At the ML-HSE06 level, Ag<sub>2</sub>InF<sub>5</sub> (space group Pnma) shows an estimated least direct gap of 2.85 eV. According to ML-HSE06, Cs<sub>2</sub>RbRhI<sub>6</sub> (space group P-3m1) has an estimated least direct gap of 2.31 eV. According to ML-r²SCAN, Sr<sub>2</sub>CaO<sub>2</sub>(CO<sub>3</sub>) (space group I4/m) has an estimated least direct gap of 4.53 eV. According to ML-r2SCAN+rVV10, NaZnSbSe<sub>4</sub> (space group I-4) has an estimated least direct gap of 1.77 eV. According to ML-HSE06, Ba<sub>3</sub>GeSe<sub>4</sub> (space group P4<sub>2</sub>/mnm) has an estimated least direct gap of 2.04 eV. According to ML-r2SCAN+rVV10, Tl<sub>2</sub>CdZrTe<sub>4</sub> (space group I-42m) has an estimated least direct gap of 1.48 eV. At the ML-HSE06 level, K<sub>3</sub>Ca<sub>2</sub>SbO<sub>6</sub> (space group C2/m) shows an estimated least direct gap of 4.65 eV. At the ML-r2SCAN+rVV10 level, Ti<sub>2</sub>GeO<sub>6</sub> (space group P321) shows an estimated least direct gap of 2.78 eV. According to ML-HSE06, Mo2Si3As3SeTe3 (space group P-6) has an estimated least direct gap of 1.41 eV. According to ML-r2SCAN+rVV10, Cs<sub>2</sub>RbAg<sub>2</sub>GaTe<sub>4</sub> (space group P2<sub>1</sub>/c) has an estimated least direct gap of 1.63 eV. According to ML-r²SCAN, Lu2W3O12 (space group P21/c) has an estimated least direct gap of 4.50 eV. According to ML-HSE06, Rb<sub>3</sub>AlF<sub>6</sub> (space group R32) has an estimated least direct gap of 8.47 eV. According to ML-r2SCAN+rVV10, Zn<sub>3</sub>CdPoTe<sub>3</sub> (space group R3m) has an estimated least direct gap of 0.83 eV. According to ML-r2SCAN+U, Na<sub>2</sub>Ca<sub>6</sub>Mn<sub>4</sub>O<sub>15</sub> (space group Cmmm) has an estimated least direct gap of 1.71 eV. According to ML-r²SCAN, V<sub>2</sub>OF<sub>2</sub> (space group C2/m) has an estimated least direct gap of 1.47 eV. According to ML-HSE06, CsBeAs (space group Pnma) has an estimated least direct gap of 2.40 eV. According to ML-r2SCAN+rVV10, Ge<sub>4</sub>Te<sub>9</sub>Ru<sub>3</sub>S<sub>3</sub> (space group P-1) has an estimated least direct gap of 0.53 eV. According to ML-r²SCAN, In<sub>28</sub>Bi<sub>4</sub>SeO<sub>47</sub> (space group P2<sub>1</sub>) has an estimated least direct gap of 2.01 eV. At the ML-r2SCAN+rVV10 level, C<sub>20</sub>H<sub>10</sub>Br<sub>6</sub>O<sub>2</sub> (space group P-1) shows an estimated least direct gap of 2.88 eV. At the ML-HSE06 level, Cs<sub>6</sub>H<sub>3</sub>Br<sub>2</sub>Cl (space group C2/m) shows an estimated least direct gap of 4.26 eV. According to ML-r2SCAN0, LuInO<sub>3</sub> (space group Pnma) has an estimated least direct gap of 5.08 eV. According to ML-r²SCAN, Cs<sub>2</sub>TcF<sub>7</sub> (space group C2/c) has an estimated least direct gap of 1.38 eV. At the ML-r2SCAN+U level, RbCuCrF6 (space group P1) shows an estimated least direct gap of 1.86 eV. At the ML-HSE06+D3 level, Bi<sub>3</sub>In<sub>5</sub>S<sub>12</sub> (space group Ia-3d) shows an estimated least direct gap of 2.47 eV.